A machine-learned model estimated all of the following values to approximate the stated functional; they are not calculations or measurements. Some random noise has been added.

With ML-predicted HSE06, the binding energy (positive if they attract) (between neutral defects) for Re on C's site next to W on C's site in C (Fd-3m) is 1.2 eV.
For reference, the ML-predicted HSE06 pair binding energy for neutral pair from neutral constituents (positive = bound) for Re on Si's site next to interstitial Ni in HfSiO4 (I41/amd) is 5.0 eV.
The ML-predicted HSE06 value of the binding energy (positive if they attract) (between neutral defects) for the complex formed by indium-site hafnium and a phosphorus vacancy (Hf_In–V_P) in zinc-blende indium phosphide (F-43m) is about 0.8 eV.
Going by ML-predicted HSE06, the binding energy (positive if they attract) (between neutral defects) for the bromine–iron complex (Br_O–Fe_i) in alpha-Al2O3 (R-3c, no. 167) should be -1.5 eV.
For reference, the ML-predicted HSE06 pair binding energy for neutral defects (> 0 is attractive) for Al on C's site next to interstitial Co in C (Fd-3m) is 5.9 eV.
With exchange and correlation described by ML-predicted HSE06, the complex binding energy for neutral pair from neutral constituents (isolated defects minus complex) for an In vacancy defect paired with Ru replacing In in zinc-blende InP (F-43m) is 0.5 eV.
Question: For a N vacancy complexed with an As-on-N substitution in beta-silicon nitride, what is the E_bind (positive if bound) for neutral defects in ML-predicted HSE06? Answer: 1.3 eV.
At the ML-predicted HSE06 level, the binding energy E_b (neutral pair from neutral constituents, energy cost of separating the pair) for the Ru(Ge)–V(O) complex in rutile germanium dioxide (P4₂/mnm, no. 136) is 1.49 eV.
With ML-predicted HSE06, the binding energy of the complex for neutral pair from neutral constituents (positive if bound) for P on Al's site next to interstitial Ti in rhombohedral LaAlO3 (R-3c) is 1.40 eV.
If you need the binding energy (positive = bound) for neutral defects for the V_Al-Re_Al associate in rhombohedral perovskite lanthanum aluminate, ML-predicted HSE06 gives 2.3 eV.
For substitutional Bi on the C site paired with substitutional S on the C site in 4H-SiC, ML-predicted HSE06 gives the E_b (neutral pair from neutral constituents, > 0 is attractive) as 0.2 eV.
Estimated binding energy (positive if they attract) (between neutral defects) for the C–Ru complex (C_i–Ru_La) in hexagonal lanthanum(III) oxide (No. 164) (ML-predicted HSE06): 3.4 eV.
The complex binding energy for neutral defects (energy released on pairing) for the Se_{O}–Co_{Be} center in wurtzite BeO (P6_3mc), according to ML-predicted HSE06, is 1.3 eV.
